C₂₀H₄₄Ti₂N₄ (space group P1̄) | ML-r²SCAN+rVV10 | predicted logarithmic volume derivative of the minimum direct bandgap 0.1 eV
Na₆SnO₅ (space group I4mm) | ML-r2SCAN | predicted logarithmic volume derivative of the minimum direct bandgap -3.8 eV